This document contains no calculations or measurements, only machine-learned estimates of what each named method would give. Some random noise has been added.

For Sn occupying one W site and an extra Na atom on the monolayer in adjacent positions in the monolayer WSe2 lattice, we find the surrogate HSE06 pairing energy (isolated neutral defects minus neutral pair, positive if bound) to be about 2.3 eV.
For a system consisting of the As_O substitutional defect and Ti at an interstitial site on neighbouring sites in SnO (P4/nmm), the surrogate HSE06 binding energy (energy released when two neutral defects form a neutral pair) is 0.6 eV.
Property: neutral-state binding energy; system: wurtzite AlN containing the Pd interstitial and the O_i defect as nearest neighbours; surrogate HSE06 value: about 3.4 eV.
Within the surrogate HSE06 approximation, the pair binding strength (energy by which the neutral pair lies below its separate neutral constituents) for Cr at a site normally held by Ga paired with H occupying one Sb site at nearest-neighbour distance in GaSb (F-43m) takes the value about 0.9 eV.
With the surrogate HSE06 functional, the association energy (energy released on pairing, with all species neutral) for the 1NN complex of one Te atom in place of a host O atom with Sb at a site normally held by O in Ga2O3 (C2/m) works out to 0.30 eV.
At the surrogate HSE06 level, the binding energy (energy released when two neutral defects form a neutral pair) for zircon, ZrSiO4 with an extra Cl atom between lattice sites sitting right next to a single Au interstitial is about 1.8 eV.
The neutral-pair binding energy (positive when the pair is more stable than its separate neutral parts) that surrogate HSE06 assigns to an interstitial F atom and an extra Fe atom between lattice sites in adjacent positions in the zircon, ZrSiO4 lattice is 4.9 eV.
The surrogate HSE06 value of the pair binding strength (energy by which the neutral pair lies below its separate neutral constituents) for a pair of adjacent defects in CaF2 (Fm-3m) comprising one B atom in an interstitial position and the Cu-on-Ca substitution is 8.6 eV.
In the case of a complex of Zn at a site normally held by N and the Sb_O substitutional defect at nearest-neighbour separation in orthorhombic Si2N2O (remark: all defects neutral), the defect-pair binding energy from surrogate HSE06 is 1.6 eV.
In surrogate HSE06, the binding energy (separated minus paired, all defects neutral) associated with the nearest-neighbour configuration of a single Mn atom replacing Al and a single F interstitial in zinc-blende AlAs is about 0.5 eV.
The entry for a defect pair in SnO2 (P42/mnm) with the Pt_Sn substitutional defect next to a vacancy left by a missing Sn atom records the surrogate HSE06 defect binding energy (pair and separate parts all uncharged, positive means bound) as about 1.34 eV.
We consider Br on the O sublattice as a nearest neighbour of Br at a site normally held by O in β-Ga2O3, for which the surrogate HSE06 defect binding energy (pair and separate parts all uncharged, positive means bound) is -1.6 eV.
